This thesis concerns BaCu3Ru4O12, which has an ML-estimated Debye temperature of 407 K.
In1.41Ga0.59O3 (RT): ML-estimated band gap E_g = 2.88 electronvolts